Compound; Symmetry; Case; Method; Remark; Result
Zn2SiO4 (11-20)/TaIrTe4 (001); -; -; ML-r2SCAN+rVV10; this method failed a lab check; interface separation energy 0.34 J/m^2
amorphous Sn12Sr5Ge49Se34 (at.%); -; -; ML-r2SCAN+rVV10; a learned potential made the glass; energy of formation -0.20 eV/atom
Gd2Ti3; Cmce, #64; -; ML-DFT-r2SCAN; -; shear modulus μ 26.1 GPa
(0001) GaZn2 surface; P-3m1, #164; -; an ML model of the study of adsorption in HSE06 (starting from r2SCAN's structures); -; energy of adsorption of CO from the Heyd–Scuseria–Ernzerhof (HSE06) functional -0.10 eV
Pd3P on AlSb(001); -; -; ML-r2SCAN with HSE06 band edges; this method failed a lab check; Schottky barrier height for electrons 0.97 eV
amorphous (MgO)0.571(SiO2)0.238(La2O3)0.101(Al2O3)0.089; -; -; ML-DFT-r2SCAN; a learned potential made the glass; predicted band gap including tail states 4.08 eV
HoTmTaBeAu; P-3m1, #164; neutral Be vacancy (V_{Be}), in the beryllium-rich limit; ML-DFT-r2SCAN; -; formation energy 1.36 eV
Li2CaIn4SnSe14; Pc, #7; -; ML-DFT-r2SCAN; -; shear modulus μ 12.4 GPa
In0.4375Al0.25Ga0.3125P–GaAs heterointerface grown on GaAs(001); -; -; ML-HSE06 + spin-orbit coupling; this method failed a lab check; hole barrier from the first layer into the second layer -0.61 eV
YIrGa5; P4/mmm, #123; -; ML-DFT-HSE06; -; predicted bandgap 0.00 eV
Zn2PbO4; P4_122, #91; -; ML-DFT-r2SCAN; -; electron band mass 0.217 m_0
MnPd2B3; R3, #146; -; ML-DFT-HSE06; -; predicted bandgap 0.00 eV
Rb2NiPu3O12; R-3m, #166; Pu_{i} migration, ion charge: 2, path: the easiest; ML-r2SCAN on a learned potential's paths; -; migration barrier 1.66 eV
RbNaMgP2O7; Cmc2_1, #36; -; ML-DFT-HSE06; -; ε∞ 2.22
Al2GeTe4F2; Pnma; Cl on Te's site; ML-r2SCAN with HSE06 band edges; further charges may be stable; E(0/-) - E_VBM 1.16 eV
CdSe (0001) covered by IrSi; -; -; ML-DFT-r2SCAN; -; interfacial energy γ 1.47 J/m^2
amorphous SiO2/HfO2 stack with an oxide layer whose cations are 50% thorium and 50% magnesium; -; -; ML-DFT-r2SCAN; "a learned potential made the glass; this method failed a lab check; the HfO2 is largely crystalline"; ΔVth -0.357 V
amorphous In8Si41Te51 (at.%); -; -; ML-r2SCAN+rVV10; a learned potential made the glass; Young's modulus E 27.2 GPa
Ti2N (210)/BaZnO2 (0001), coincidence cell 2; -; -; ML-r2SCAN+rVV10; this method failed a lab check; interface separation energy 3.15 J/m^2
Si (110) covered by RhGe; -; -; ML-DFT-r2SCAN; -; interfacial energy γ 0.17 J/m^2
Y2Co2Ag3; C2/m, #12; -; ML-DFT-r2SCAN; -; heat of formation -0.11 eV/atom
In2AsP (110) covered by Zr2Cu; -; -; ML-DFT-r2SCAN; -; interfacial energy γ -1.24 J/m^2
rhombohedral BaTiO3 (11-20)/AlN (10-10); -; -; ML-r2SCAN+rVV10; this method failed a lab check; interface separation energy 1.77 J/m^2
Hf15SiO32; P1, #1; -; ML-DFT-PBEsol; -; heat of formation -3.52 eV/atom